Rough figures, taken from calculations and perturbed at random

Crystal & Space group & Case & Theory & Remark & Result \\
\hline
ferroelectric orthorhombic HfO2 & - & C atom occupying an O site next to a vacant O site & approximate HSE06 & - & 0/-2 thermodynamic level (from VBM) 4.72 eV \\
θ-Al2O3 & C2/m & Hf on Al's site next to a vacancy of Al & approximate HSE06 & - & transition level above valence band (+1/0) 1.14 eV \\
m-ZrO2 & - & La on Zr's site next to Ti on Zr's site & approximate HSE06 & the host may rearrange around La_Zr–Ti_Zr(+1); the host may rearrange around La_Zr–Ti_Zr(+2) & +2/+1 ionization level above the VBM 0.36 eV \\
4H-SiC & - & substitutional Ga on the Si site adjacent to one Cl atom in place of a host C atom & approximate HSE06 & - & energy of the +2/+1 transition above the valence band top 2.31 eV \\